At the ML-DFT-r2SCAN level, Sc4Fe7Si [P-3m1] shows a room-temperature resistivity of 52 μΩ-cm.